Throughout this document, values are a machine-learned model's estimates of what the named functional would produce, not calculations or measurements. Some random noise has been added.

According to ML-estimated HSE06, the neutral complex binding energy for one F atom in an interstitial position in the first coordination shell of vanadium at a site normally held by In in bixbyite In2O3 equals 2.9 eV.
For reference, the ML-estimated r2SCAN relaxed interfacial work of separation for the Mo(110)/LaScO3(100) (orthorhombic perovskite structure) interface after the addition of 0.17 ML of O (remark: not checked against measurements) is 1.93 J/m².
ML-estimated r2SCAN predicts the segregation energy (best interface site versus semiconductor bulk, negative values favour pile-up) for the HfNi2Si2/Si(001) interface with the Ti_i defect (remark: an idealized interface) to be -2.16 eV.
In ML-estimated HSE06, the binding energy (neutral pair relative to its separate neutral parts, positive if bound) associated with a pair of adjacent defects in SnO2 comprising F at a site normally held by O and an interstitial Cl atom is 1.7 eV.
According to ML-estimated r2SCAN, the segregation energy (energy change on moving the dopant from inside the semiconductor to its most stable interface site) for the Hf_i defect at the Y3Au2/Si(001) interface (remark: an idealized interface) equals -3.48 eV.
According to ML-estimated r2SCAN, the interfacial segregation energy (energy at the preferred interface site, taking the semiconductor interior as zero) for BaSi6 on Si(001) with the Zn_i defect at the interface (remark: an idealized interface) equals about -1.4 eV.
What does ML-estimated HSE06 give for the binding energy (cost of moving the two defects far apart, all species neutral) of Sc occupying one Si site as a nearest neighbour of the W-on-Ge substitution in SiGe, ordered as zinc blende (the real alloy is random)? about 1.7 eV.
